Compound  Space group  Theory  Estimated VBM–CBM gap [eV]
C2H10GaN  C2/c  ML-DFT-HSE06  6.53
K2Hg(TeO3)2  R-3m  ML-DFT-HSE06  3.77